These notes report only estimates from a machine-learned model of what the named methods would give, not calculations or measurements. Some random noise has been added.

In the case of a dopant-vacancy complex of composition As3V in diamond-cubic germanium (#227) with Pt at an interstitial site attached (remark: all defects neutral), the stepwise interstitial binding energy from ML-predicted HSE is 3.0 eV.
When Pt at an interstitial site where Mg meets Si (110) (remark: an idealized interface) is treated with ML-predicted r²SCAN, the interface segregation energy (referenced to the dopant inside the semiconductor, negative if the best interface site attracts it) is -3.2 eV.
At the ML-predicted r²SCAN level, the segregation energy (best interface site versus semiconductor bulk, negative values favour pile-up) for an interstitial Al atom at the plane of contact between YGe and Ge (001) (remark: an idealized interface) is about -2.29 eV.
Turning to Mo (110) on LaScO3 (001) with P at 10.7 atoms per nm² trapped beneath the film (remark: not checked against measurements), the ML-predicted r²SCAN work of separation amounts to 0.6 J m⁻².
The predicted interfacial dopant segregation energy for a single Sb atom replacing Si at the boundary between SiGe (001) and a film of LaSi2 (ThSi2 type) (remark: an idealized interface), using ML-predicted r²SCAN, is about -1.6 eV.
The binding energy of the complex (neutral pair from neutral constituents, isolated defects minus complex) that ML-predicted HSE assigns to a defect pair of silver incorporated on the germanium sublattice and a vanadium interstitial in zincblende SiGe (F-43m, ordered alloy phase) is about 2.0 eV.
Note on the Na (110)/TaN-terminated ε-TaN-structured TaN (0001) interface with C at an areal density of 3.2 nm^-2 (remark: this method has passed no lab check, and failed one on pairs that react): separation energy per unit area (after relaxation, impurity kept on the side that minimizes the energy) with ML-predicted r2SCAN+rVV10 is 2.1 J m⁻².
We consider the H_Si–W_Ge center in zincblende Si0.5Ge0.5 (ordered alloy phase), for which the ML-predicted HSE pair binding energy for neutral pair from neutral constituents (positive means attraction) is 2.1 eV.
ML-predicted HSE | Pt on Si's site next to Sc on Ge's site in zinc-blende SiGe (F-43m, an ordered alloy) | pairing energy for neutral pair from neutral constituents (positive if bound) | about 1.7 eV
If you need the interfacial segregation energy for Mo at an interstitial site at the junction of SrSi and Si (110) (remark: an idealized interface), ML-predicted r²SCAN gives -1.57 eV.
The ML-predicted HSE number for the binding energy of the added interstitial of the vacancy-centred Se3V cluster in α-germanium after capturing interstitial H (remark: all defects neutral) is 1.83 eV.
Result for the Co_{Ge}-Bᵢ associate in diamond-cubic Ge, ML-predicted HSE level, binding energy (positive if they attract) (between neutral defects): 3.1 eV.
When the F-Y pair (F_Si–Y_Si) in Si-I is treated with ML-predicted HSE, the pairing energy (neutral defects, isolated defects minus complex) is 3.90 eV.
